Surrogate-model predictions (not first-principles results):

When Ti vacancy in Ba5ZrTi4O15 (space group Cmm2) is calculated with ML-HSE (remark: further charges may be stable), the (0/+) defect level above the top of the valence band is 0.83 eV.

We ran ML-r2SCAN with HSE06 band edges on the point defect N(S) in palladium monosulfide (space group P4_2/m) (remark: further charges may be stable) and found that its (0/+) defect level above the top of the valence band is 0.38 eV.

When O vacancy in Mg2SiO4 (space group Fd-3m) is calculated with ML-HSE (remark: further charges may be stable), the (0/+) defect level above the top of the valence band is 3.53 eV.

We ran ML-r2SCAN with HSE06 band edges on the point defect S(Ag) in Ag2MgIn2S5 (space group C222_1) (remark: further charges may be stable) and found that its (0/+) defect level above the top of the valence band is 0.65 eV.

When Cl on O's site in MgCd3O4 (space group P-43m) is calculated with ML-HSE (remark: further charges may be stable), the (0/+) defect level above the top of the valence band is 1.79 eV.

We ran ML-r2SCAN with HSE06 band edges on the point defect F(Te) in tellurium(VI) oxide (space group R-3c) (remark: further charges may be stable) and found that its (0/+) defect level above the top of the valence band is 1.66 eV.

We ran ML-DD-RSH-CAM on the point defect V(O) in Sr2DyNbO6 (space group Fm-3m) (remark: further charges may be stable; 4f levels left out) and found that its (0/+) defect level above the top of the valence band is 5.04 eV.

When Cl on S's site in GeS2 (space group P21/c) is calculated with ML-HSE (remark: further charges may be stable), the (0/+) defect level above the top of the valence band is 2.10 eV.